Sr₃In₂O₆ [I4/mmm, #139], In antisite on the Sr site (In_Sr) / ML-HSE06 (remark: further charges may be stable) / E(0/+1) - E_VBM: 2.40 eV
Ra₁₂Cu₃As₇S₁₅ [P6₃/mmc, #194], interstitial S (Sᵢ) / ML-r2SCAN+rVV10 with HSE06 band edges (remark: further charges may be stable) / E(0/+1) - E_VBM: 0.16 eV
La3O3(OH)Se [R-3m], Se on La's site / ML-HSE06 (remark: further charges may be stable) / E(0/+1) - E_VBM: 1.12 eV
Zn3Ga2Se6 [R3], Se on Zn's site / ML-HSE06 (remark: further charges may be stable) / E(0/+1) - E_VBM: 0.49 eV
Cd2GeSiP4 [I-4], Si vacancy / ML-r2SCAN with HSE06 band edges (remark: further charges may be stable) / E(0/+1) - E_VBM: 0.41 eV
C₈H₇NO₆ [P2₁/m, #11], N vacancy (V_N) / ML-r2SCAN with HSE06 band edges (remark: further charges may be stable) / E(0/+1) - E_VBM: 1.08 eV
CsAcTa2O7 [P4/mmm], Cs on Ac's site / ML-DD-RSH-CAM (remark: further charges may be stable) / E(0/+1) - E_VBM: 1.50 eV
LaSe2 [Cc], Br on Se's site / ML-HSE06 (remark: further charges may be stable) / E(0/+1) - E_VBM: 0.97 eV
magnesium tungsten oxide [P2/c, #13], H interstitial (Hᵢ) / ML-DD-RSH-CAM (remark: further charges may be stable) / E(0/+1) - E_VBM: 4.84 eV
Bi₂ZnTiMoO₉ [C2, #5], Zn vacancy (V_Zn) / ML-HSE06 (remark: further charges may be stable) / E(0/+1) - E_VBM: 1.03 eV
NaCa₃SiS₃ [Pban, #50], Mg-for-Na substitution (Mg_Na) / ML-r2SCAN+rVV10 with HSE06 band edges (remark: further charges may be stable) / E(0/+1) - E_VBM: 1.58 eV
ZnSb₄ [P4₁2₁2, #92], Sn-for-Sb substitution (Sn_Sb) / ML-HSE06 (remark: further charges may be stable) / E(0/+1) - E_VBM: 0.08 eV
Al₂CS [P4̄m2, #115], F-for-S substitution (F_S) / ML-r2SCAN with HSE06 band edges (remark: further charges may be stable) / E(0/+1) - E_VBM: 1.07 eV
CuCaTi₂O₆ [P1̄, #2], O vacancy (V_O) / ML-r2SCAN with HSE06 band edges (remark: further charges may be stable) / E(0/+1) - E_VBM: 2.88 eV
Ba₆PtS₅ [C2/m, #12], N-for-S substitution (N_S) / ML-DD-RSH-CAM (remark: further charges may be stable) / E(0/+1) - E_VBM: 1.43 eV
stannic oxide [Pbcn, #60], F-for-O substitution (F_O) / ML-DD-RSH-CAM (remark: further charges may be stable) / E(0/+1) - E_VBM: 4.33 eV
CsYS₂ [R3̄m, #166], interstitial Cs (Csᵢ) / ML-r2SCAN+rVV10 with HSE06 band edges (remark: further charges may be stable) / E(0/+1) - E_VBM: 3.01 eV
silicon carbide [P6₃mc, #186], S-for-Si substitution (S_Si) / ML-HSE06 (remark: further charges may be stable) / E(0/+1) - E_VBM: 2.19 eV
BaPdTe [I4₁md, #109], F-for-Te substitution (F_Te) / ML-r2SCAN+rVV10 with HSE06 band edges (remark: further charges may be stable) / E(0/+1) - E_VBM: 0.55 eV
terbium orthophosphate [I4₁/amd, #141], N-for-O substitution (N_O) / ML-r2SCAN with HSE06 band edges (remark: further charges may be stable; 4f levels left out) / E(0/+1) - E_VBM: 1.37 eV
Sr4HfN4 [P-1], interstitial H / ML-HSE06 (remark: further charges may be stable) / E(0/+1) - E_VBM: 1.85 eV
yttria [Ia3̄, #206], O vacancy (V_O) / ML-HSE06 (remark: further charges may be stable) / E(0/+1) - E_VBM: 4.22 eV
L-Mg₂NF, C-for-N substitution (C_N) / ML-DD-RSH-CAM (remark: further charges may be stable) / E(0/+1) - E_VBM: 1.57 eV
ordered Sc₀.₅Ga₀.₅N [Pna2₁, #33], N vacancy (V_N) / ML-DD-RSH-CAM (remark: further charges may be stable) / E(0/+1) - E_VBM: 3.13 eV